ML estimates for known or invented materials (not calculations).

When the junction between AlₓGa₁₋ₓN (x = 0.25) and In₀.₁₈₇₅Al₀.₅Ga₀.₃₁₂₅N on GaN(0001) is calculated with ML-HSE06 + SOC (remark: this method failed a lab check), the Ec(second layer) - Ec(first layer) is -0.28 eV. When In0.125Ga0.875As0.0625P0.9375/Al0.0625Ga0.9375Sb on Ge(110) is calculated with ML-HSE06 + SOC (remark: this method failed a lab check), the Ec(second layer) - Ec(first layer) is -0.26 eV. We ran ML-HSE06 + SOC on the junction between AlAs₁₋ₓSbₓ (x = 0.0625) and HgₓZn₁₋ₓS (x = 0.4375) on GaAs(001) (remark: this method failed a lab check) and found that its Ec(second layer) - Ec(first layer) is -0.86 eV. We ran ML-HSE06 + SOC on the junction between InAs and In₀.₄₃₇₅Al₀.₀₆₂₅Ga₀.₅P on GaAs(001) (remark: this method failed a lab check) and found that its Ec(second layer) - Ec(first layer) is 0.87 eV. We ran ML-HSE06 + SOC on the junction between Zn₀.₆₂₅Mg₀.₃₇₅S₀.₈₇₅Te₀.₁₂₅ and CdₓMg₁₋ₓS (x = 0.125) on Zn₀.₆₈₇₅Cd₀.₃₁₂₅S(001) (remark: this method failed a lab check) and found that its Ec(second layer) - Ec(first layer) is 0.05 eV. When Al0.625Ga0.375As/Zn0.375Mg0.625S0.5625Te0.4375 on GaAs(001) is calculated with ML-HSE06 + SOC (remark: this method failed a lab check), the Ec(second layer) - Ec(first layer) is 0.03 eV. When AlAs0.625Sb0.375/In0.875Ga0.125P on In0.25Ga0.75As(001) is calculated with ML-HSE06 + SOC (remark: this method failed a lab check), the Ec(second layer) - Ec(first layer) is -0.41 eV. We ran ML-HSE06 + SOC on In0.1875Al0.0625Ga0.75As/In0.125Al0.875P on Ge(001) (remark: this method failed a lab check) and found that its Ec(second layer) - Ec(first layer) is -0.08 eV. When Si0.03125Ge0.96875/Si0.5625Ge0.4375 on Si0.5Ge0.5(001) is calculated with ML-HSE06 + SOC (remark: this method failed a lab check), the Ec(second layer) - Ec(first layer) is -0.29 eV. When the junction between Sn and Hg₀.₀₆₂₅Zn₀.₉₃₇₅S₀.₈₁₂₅Te₀.₁₈₇₅ on Ge(110) is calculated with ML-HSE06 + SOC (remark: this method failed a lab check), the Ec(second layer) - Ec(first layer) is 0.13 eV. We ran ML-HSE06 + SOC on the junction between AlₓGa₁₋ₓAs (x = 0.5) and Al₀.₆₂₅Ga₀.₃₇₅As₀.₈₁₂₅P₀.₁₈₇₅ on GaAs(001) (remark: this method failed a lab check) and found that its Ec(second layer) - Ec(first layer) is -0.17 eV. We ran ML-HSE06 + SOC on the junction between InₓAl₁₋ₓN (x = 0.25) and InₓGa₁₋ₓN (x = 0.0625) on GaN(0001) (remark: this method failed a lab check) and found that its Ec(second layer) - Ec(first layer) is -0.25 eV.